Calculated results with some random noise added

## beta-Ga2O3, complex of a Cl_O substitution and Ti substituting for Ga
approximate HSE06 results
pair binding energy (Cl_O(+1) + Ti_Ga(+1) → Cl_O–Ti_Ga(+2)): -0.71 eV

## β-Si3N4, germanium substituting for silicon paired with a vacancy on the silicon site
approximate HSE06 results
remark: Ge_Si–v_Si can rearrange into a lower defect; v_Si can rearrange into a lower defect
binding energy (positive if they attract) (Ge_Si(0) + v_Si(-2) → Ge_Si–v_Si(-2)): 0.13 eV

## HfZrO4 (Pc), vacant O site and substitutional Ta on the Hf site on neighbouring sites, an ordered alloy
approximate HSE06 results
neutral binding energy: 0.5 eV

## polar orthorhombic HfO2, Al_Hf substitution next to substitutional silicon on the hafnium sublattice
approximate HSE06 results
binding energy (positive if they attract) (Al_Hf(-1) + Si_Hf(0) → Al_Hf–Si_Hf(-1)): 0.8 eV

## wurtzite GaN (P63mc), Si at a site normally held by Ga and the N monovacancy side by side
approximate HSE06 results
defect-pair binding energy for Si_Ga(+1) + v_N(-1) → Si_Ga–v_N(0): -0.22 eV

## α-Al2O3, Si occupying one Al site paired with one Zn atom in place of a host Al atom at nearest-neighbour distance
approximate HSE06 results
binding energy (positive if they attract) (Si_Al(+1) + Zn_Al(+1) → Si_Al–Zn_Al(+2)): -0.19 eV

## bixbyite In2O3, Zn_In substitution next to a F interstitial
approximate HSE06 results
remark: Zn_In–F_i can rearrange into a lower defect; F_i can rearrange into a lower defect
binding energy when E_F lies at the conduction band's bottom: -0.53 eV

## 4H-SiC, scandium atom occupying a silicon site beside beryllium in place of one silicon atom
approximate HSE06 results
remark: Be_Si–Sc_Si can rearrange into a lower defect
fixed-charge binding energy for Be_Si(-1) + Sc_Si(0) → Be_Si–Sc_Si(-1): 0.93 eV

## c-BN, O occupying one N site next to the B vacancy
approximate HSE06 results
fixed-charge binding energy for O_N(+1) + v_B(-2) → O_N–v_B(-1): 3.59 eV

## HfSiO4 (I41/amd), 1NN complex of interstitial H with one Si atom in place of a host Hf atom
approximate HSE06 results
pair binding energy at total charge +2: 1.24 eV

## cuprite Cu2O, substitutional Mg on the Cu site next to one Cl atom in place of a host O atom
approximate HSE06 results
remark: Cl_O–Mg_Cu(0) can rearrange into a lower defect; Cl_O–Mg_Cu can rearrange into a lower defect
neutral binding energy: 1.19 eV

## alpha-quartz SiO2 (P3221), C substituting for Si immediately neighbouring substitutional C on the Si site
approximate HSE06 results
remark: the host may rearrange around C_Si–C_Si(-2); some electrons of C_Si–C_Si(-2) may be the host's own; some electrons of C_Si(-2) may be the host's own; the host may rearrange around C_Si(-2)
pair binding energy (C_Si(-2) + C_Si(0) → C_Si–C_Si(-2)): 1.37 eV

## wurtzite AlN, nearest-neighbor pair of the nitrogen vacancy and a Ge_Al substitution
approximate HSE06 results
binding energy with the Fermi level at the valence band's top: -1.62 eV

## zinc-blende GaAs (F-43m), substitutional Ga on the As sublattice paired with Ga substituting for As
approximate HSE06 results
energy gain upon Ga_As(-1) + Ga_As(0) → Ga_As–Ga_As(-1): 0.78 eV

## bulk 2H-WS2, V_S-V_S pair
approximate HSE06 results
E_B (neutral): 0.2 eV

## rhombohedral LaAlO3, one N atom in place of a host O atom in the first coordination shell of H at an interstitial site
approximate HSE06 results
energy released by the reaction N_O(-1) + H_i(-1) → N_O–H_i(-2): -0.06 eV

## diamond, O-on-C substitution directly beside S on the C sublattice
approximate HSE06 results
remark: O_C–S_C(-2) has rearranged away from the named sites
binding energy (positive if they attract) (O_C(-2) + S_C(0) → O_C–S_C(-2)): 6.2 eV

## silicon, C interstitial as a nearest neighbour of an interstitial H atom
approximate HSE06 results
binding energy (positive if they attract) (C_i(0) + H_i(0) → C_i–H_i(0)): 3.06 eV

## rock-salt MgO, nitrogen replacing an oxygen atom paired with titanium at a magnesium site
approximate HSE06 results
binding energy (positive if they attract) (N_O(-1) + Ti_Mg(0) → N_O–Ti_Mg(-1)): 0.29 eV

## zinc-blende GaP, S on P's site next to interstitial H
approximate HSE06 results
binding energy (positive if they attract) (S_P(+1) + H_i(+1) → S_P–H_i(+2)): -0.86 eV

## monoclinic ZrO2, Ca substituting for Zr with the La_Zr substitutional defect as its nearest neighbour
approximate HSE06 results
remark: the host may rearrange around Ca_Zr–La_Zr(-1); the host may rearrange around Ca_Zr(0)
association energy for Ca_Zr(0) + La_Zr(-1) → Ca_Zr–La_Zr(-1): 0.67 eV

## ZrSiO4 (I41/amd), first-neighbour pair formed by a single O vacancy and H at an interstitial site
approximate HSE06 results
binding energy for all-neutral constituents: 2.51 eV

## crystalline InGaZnO4, with Ga and Zn ordered in rows, F_O-Hf_In complex
approximate HSE06 results
binding energy at E_F = mid-gap: 0.33 eV